Please note that all values here are machine-learned estimates of the indicated method's results, not actual calculations or measurements. Some random noise has been added.

In this work, the capture energy (drop in energy on adding one neutral interstitial to the neutral cluster) for the defect in germanium made by adding a single S interstitial to a cluster of four Ga substituted next to a vacancy at the estimated HSE06 level is 6.05 eV.
If you need the defect-pair binding energy for Pd at a site normally held by Si adjacent to substitutional Li on the Si site in Si (Fd-3m) (remark: all defects neutral), estimated HSE06 gives 1.6 eV.
At the estimated HSE06 level, the defect-defect binding energy for the nearest-neighbour pair of one Be atom in place of a host Ge atom and Co on the Si sublattice in SiGe (remark: all defects neutral) is 0.06 eV.
System: a single Au interstitial immediately neighbouring the Mn interstitial in InP; functional: estimated HSE06; defect-pair binding energy (all species neutral, positive for attraction): 1.0 eV.
Method: estimated HSE06; property: neutral-pair binding energy; structure: a pair of adjacent defects in bixbyite In2O3 comprising N at an interstitial site and the Ta_i defect; value: 4.48 eV.
The estimated r2SCAN segregation energy (final minus initial energy as the dopant leaves the semiconductor interior for the best interface site) for one C atom in an interstitial position where YTe meets Si(111) (remark: an idealized interface) is about -2.2 eV.
As for one Fe atom in an interstitial position adjacent to an interstitial Co atom in Si, the neutral binding energy (referenced to the two isolated neutral defects, positive if pairing is favoured) with estimated HSE06 comes out at about 1.5 eV.
The entry for Ag(001)/rock salt-type TiC(001) with 1.11 ML of F between film and substrate (remark: this method has passed no lab check, and failed one on pairs that react) records the estimated r2SCAN+rVV10 separation energy per unit area (after relaxation, impurity kept on the side that minimizes the energy) as 1.94 J/m2.
Our estimated r2SCAN estimate of the relaxed work of adhesion for Ag(111) deposited over B at 12.0 atoms per nm² on wolframite-type InTaO4(010) (remark: not checked against measurements) is 0.70 J/m2.
[estimated r2SCAN] The film-substrate work of separation (including relaxation, with the impurity remaining on the surface where it is more stable) for the Au(111)/PdSi(111) (MnP structure) boundary decorated with 9.8 atoms of H per square nanometre (remark: not checked against measurements) is 1.1 J/m².
Property: complex binding energy (sum of the two neutral formation energies minus that of the neutral pair); system: a pair of adjacent defects in bulk 2H-WSe2 comprising an interstitial Hf atom and a vacancy left by a missing Se atom; estimated HSE06 value: about 2.4 eV.
The estimated r2SCAN number for the relaxed work of separation (cost per unit area of detaching the film, with the impurity on the more favourable face) of the W(110)-on-MgO(110) (rock salt structure) interface carrying 1.4e15 S atoms per square centimetre (remark: not checked against measurements) is 0.1 J/m².
Question: For the Re-on-Ge substitution and one Ta atom in place of a host Si atom on neighbouring sites in SiGe, ordered as zinc blende (the real alloy is random) (remark: all defects neutral), what is the pairwise binding energy in estimated HSE06? Answer: about 2.4 eV.
